Estimated by a model fitted to DFT

| compound | space group | case | method | migration barrier [eV] |
|---|---|---|---|---|
| tetragonal tin(II) oxide | - | migration of the manganese interstitial, charge state +3 | ML-estimated DFT-HSE06 | 0.72 |
| zincblende gallium monophosphide | - | migration of the sulfur interstitial, charge state +2 | surrogate DFT-HSE06 | 1.46 |
| zincblende zinc monosulfide | - | migration of the tin interstitial, charge state 0 | ML-DFT-r2SCAN | 0.72 |
| diamond-cubic elemental silicon | - | vacancy-mediated vanadium diffusion on the silicon sublattice, charge state 0 | ML-DFT-HSE06 | 1.8 |
| bixbyite scandium sesquioxide | - | migration of the arsenic interstitial, charge state -1 | estimated DFT-r2SCAN | 1.25 |
| 4H-carborundum | - | migration of the Na(Si)–V(Si) pair, charge state +1 | ML-predicted DFT-r2SCAN | 4.82 |
| bcc wolfram | - | migration of the O(W)–V(W) pair | estimated DFT-r2SCAN | 1.73 |
| C | Fd-3m | Ni migration by the interstitial mechanism, diamond-cubic, charge +1 | estimated DFT-r2SCAN | 0.44 |
| fluorite-type calcium difluoride | - | migration of the barium interstitial, charge state +2 | surrogate DFT-r2SCAN | 2.28 |
| monoclinic zirconium(IV) oxide | - | migration of the carbon interstitial, charge state 0 | surrogate DFT-r2SCAN | 2 |
| β-trisilicon tetranitride | - | migration of the C(N)–V(N) pair, charge state 0 | ML-predicted DFT-HSE06 | 5.06 |
| CdTe | F-43m | Cr migration by the interstitial mechanism, zinc-blende, charge +1 | ML-DFT-HSE06 | 0.4 |